Surrogate-model predictions

- Au(001)/BaO(110): ML-r2SCAN+rVV10 (remark: this method failed a lab check: a work of adhesion's change between two substrates) work of separation 1 J/m²
- ScPt(110) [Pm-3m]/Nb3B2(100) [P4/mbm] interface: ML-r2SCAN+rVV10 work of separation 3.4 J/m²